| crystal | symmetry | system | functional | remark | result |
|---|---|---|---|---|---|
| Au8In5Mn16Pt35 | C2, no. 5 | - | ML-r2SCAN | - | formation energy -0.51 eV atom⁻¹ |
| BaGa6Ir4 | I-42m, no. 121 | - | ML-r2SCAN | - | plasma energy ħω_p 2.49 eV |
| CaCu2V2O8 | P21/c | - | ML-r2SCAN+U | - | valence-band hole effective mass 10.8 m_e |
| InSb/In0.625Al0.1875Ga0.1875As0.5Sb0.5 heterojunction grown on InAs0.875P0.125(001) | - | - | ML-HSE06 + SOC | this method failed a lab check | electron barrier from InSb into In0.625Al0.1875Ga0.1875As0.5Sb0.5 -0.21 eV |
| TiRu/GaN(000-1) | - | - | ML-r2SCAN | - | specific interfacial energy 1.86 J/m2 |
| LaFe4P12 | Im-3 | - | ML-r2SCAN | without LO-TO splitting | highest Γ-point phonon frequency 424 cm^-1 |
| As7Ga8P(1 1 0) | F-43m, no. 216 | from the bulk band edges | ML-r2SCAN+rVV10 | - | ionization potential 5.17 eV |
| Hg0.5625Zn0.4375S0.5Se0.5/Hg0.5Zn0.5S heterojunction grown on InP(001) | - | - | ML-HSE06 + SOC | this method failed a lab check | hole barrier from Hg0.5625Zn0.4375S0.5Se0.5 into Hg0.5Zn0.5S 0.17 eV |
| HfSn on diamond(110) | - | - | ML-r2SCAN with HSE06 band edges | this method failed a lab check | electron barrier height 4.29 eV |
| In0.25Ga0.75Sb/In0.75Al0.25As0.75Sb0.25 heterojunction grown on InP0.75Sb0.25(001) | - | - | ML-HSE06 + SOC | this method failed a lab check | hole barrier from In0.25Ga0.75Sb into In0.75Al0.25As0.75Sb0.25 0.61 eV |
| BaO7P2Ru(0 0 1) | P21/c, no. 14 | - | ML-r2SCAN+rVV10 | - | surface energy σ 0.92 J/m2 |
| GaPoTh | I4/mmm, no. 139 | - | ML-HSE06 | - | predicted VBM–CBM gap 0.00 eV |
| Al(100)–1L-TiS3 interface | - | - | ML-r2SCAN+rVV10 with HSE06 band edges | this method failed a lab check | electron barrier height 0.10 eV |
| melt-quenched amorphous B0.49Al0.4Ba0.06P0.05O1.52 | - | - | ML-r2SCAN with HSE06's shift | a learned potential made the glass; this method failed a lab check | predicted Eg (Tauc) 6.88 eV |
| In0.375Ga0.625As/Ge heterojunction grown on GaAs(001) | - | - | ML-HSE06 + SOC | this method failed a lab check | electron barrier from In0.375Ga0.625As into Ge 0.30 eV |
| melt-quenched amorphous Te0.43Ge0.27Sb0.12Ta0.1Se0.08 | - | - | an ML model of a learned potential | - | density 5.55 g/cm³ |
| HgMg5O6 | C2/m, no. 12 | - | ML-r2SCAN | - | r2SCAN-calculated ε_inf 3.79 |
| Ag2GeHgS2Te2 | C2, no. 5 | O at the Ge position (OGe) | ML-HSE06 | further charges may be stable | transition level ε(−1/0) measured from the VBM 0.72 eV |
| CdGa2Ag2HgS6 | C2221 | neutral Ag vacancy, Ag-rich | ML-r2SCAN+rVV10 | - | defect formation enthalpy ΔHf 1.13 eV |
| Ba13GaNi3O20W | R3m, no. 160 | - | ML-r2SCAN+U | - | predicted VBM–CBM gap 0.97 eV |
| GeIrLiZr | F-43m, no. 216 | temperature: 300 | ML-r2SCAN | - | isotopically pure average lattice thermal conductivity at 300 K (r2SCAN, BTE) 8.5 W/m-K |
| indium in gold at 450 K | - | - | ML-r2SCAN | - | grain boundary segregation free energy -0.27 eV |
| Au3Mg16Pt6Zn8 | I4/mmm, no. 139 | - | ML-r2SCAN | - | plasma energy ħω_p 5.48 eV |
| melt-quenched amorphous Se0.65Si0.3Ga0.05 | - | - | an ML model of a learned potential | - | density 3.20 g/cm³ |